Rough figures, taken from calculations and perturbed at random

wurtzite GaN, extra N atom between lattice sites and the S-on-N substitution on neighbouring sites; approximate HSE06 (remark: S_N–N_i(+4) has rearranged away from the named sites; S_N–N_i(+4) may not be converged); pair binding energy for a Fermi level at the valence band's top: -2.17 eV